# Learned estimates of DFT results for materials that may not exist

compound	symmetry	case	theory	result
Bi2O2Se (bismuth oxyselenide)	R3m, rhombohedral	evaluated at temperature T = 300 K	ML-r2SCAN+rVV10	lattice thermal conductivity without isotope scattering 1.88 W m-1 K-1
GaI3 (gallium(III) iodide)	R-3c, rhombohedral	temperature: 300	ML-DFT (r2SCAN)	average lattice thermal conductivity κL at 300 K without isotope scattering (Boltzmann transport equation, r2SCAN) 0.60 W m-1 K-1